Compound & Space group & Functional & Result \\
\hline
Rh3Ir2F3 & Immm & ML-r²SCAN & theoretical density 11 g/cm^3 \\
YNiO2(O2) & P-1 & ML-r2SCAN+U & phonon free energy at 100 K 70 meV per atom \\